These calculated values have been blurred a little, so none is exact.

With approximate r²SCAN+rVV10 with HSE06 band edges, the valence band offset of SnSe2 with respect to PbFI for monolayer PbFI stacked on monolayer SnSe2 (remark: this method failed a lab check: barrier for holes) is 0.25 eV.
Approximate HSE06 | a nearest-neighbor V(Ge)–V(Ge) pair in diamond-cubic Ge (No. 227) (remark: v_Ge–v_Ge(0) may not be converged) | (0/2-) level relative to the valence band maximum | about 0.84 eV
For In0.5Ga0.5As0.9375P0.0625/In0.25Al0.75As on InP(110), the approximate HSE06 with spin–orbit coupling valence band offset of In0.5Ga0.5As0.9375P0.0625 with respect to In0.25Al0.75As is 0.3 eV.
For a system consisting of a nearest-neighbor B(Si)–F(i) pair in alpha-quartz SiO2 (remark: B_Si–F_i(0) can rearrange into a lower defect; B_Si–F_i can rearrange into a lower defect; F_i can rearrange into a lower defect), the approximate r2SCAN binding energy Eb (B(Si)× + F(i)× ⇌ (B(Si)-F(i))×, isolated defects minus complex) is about 2.44 eV.
The dopant energy in bulk In0.25Ga0.75As relative to bulk GaAs obtained with approximate HSE06 for Sc_Ga or Sc_In at the In0.25Ga0.75As/GaAs(001) interface (1.56·10¹⁴ at./cm²) is -0.31 eV.
We report the approximate r²SCAN (Ansatz, on VASP's structure) change in electron Schottky barrier height for an amorphous Ti0.50Si0.50 contact on Si (sample 6) with P in place of the Si atom at site 1 in the film (adjacent to 2 Ti and 4 Si) as about -0.07 eV.
Result for a nearest-neighbor F(O)–F(O) pair in sapphire (Al2O3), approximate HSE06 level, binding energy Eb (neutral defects, isolated defects minus complex): about 2.6 eV.
Within the approximate r2SCAN approximation, the migration barrier for 3D diffusion for C migration by the vacancy mechanism in ZnO (P63mc, wurtzite, on O's site, paired with a vacancy of O, charge 0) takes the value 1.99 eV.
The approximate r2SCAN number for the segregation energy per defect of a Σ5(310) grain boundary in Mo with C in hole 1 and C in hole 3 and S for its roomy atom and S for its tight atom, in a 3-fold cell is about -1.17 eV.
We consider the junction between Ge and Si1−xGex (x = 0.6875), coherently strained to (110)-oriented Si0.5Ge0.5, for which the approximate HSE06 with spin–orbit coupling valence band offset of Ge with respect to Si0.3125Ge0.6875 is 0.2 eV.
The valence band offset of Ba0.5Pb0.5HfO3 with respect to Sr0.5Pb0.5Hf0.75Sn0.25O3 for the junction between BaxPb1−xHfO3 (x = 0.5) and Sr0.5Pb0.5Hf0.75Sn0.25O3, coherently strained to (001)-oriented Sr0.5Pb0.5Hf0.75Sn0.25O3, according to approximate dielectric-dependent hybrid with spin–orbit coupling, is about -0.24 eV.
The approximate r2SCAN result for the upper-bound migration barrier for 3D percolation of tin interstitial migration in SiC (No. 186, 4H, neutral) (remark: r2SCAN's barrier changed by +0.55 eV from the smaller supercell to the larger, so it may not be converged in the cell's size) is about 3.32 eV.
The approximate r²SCAN (VASP, on a learned potential's structure, cutoff ev: 450, mesh ang: 32, semicore: True) data give the segregation energy per defect for a Σ3(111) grain boundary in Mo with N for its roomy atom as about -2.02 eV.
Applied to a nearest-neighbor Na(Mg)–V(Mg) pair in periclase (MgO), approximate PBE0 gives the (-/2-) level relative to the valence band maximum as 1.3 eV.
